Surrogate-model predictions for possibly hypothetical materials (not simulated directly):

tetragonal Ga$_4$BiMg$_2$ (101) surface (No. 139)
functional: ML-r²SCAN
E$_{surf}$: 0.6 J m-2

amorphous Al61Ca22Hf10Ge7 oxide
functional: ML-r2SCAN+rVV10
remark: a learned potential made the glass
gravimetric density: 3.9 g/cc

tetragonal PtCoW$_2$ (No. 139)
functional: ML-r²SCAN
estimated bandgap energy: 0.0 eV

hexagonal InTaEu$_6$Cs$_3$F$_{27}$ (No. 191)
functional: ML-r²SCAN
plasma frequency: 0.3 eV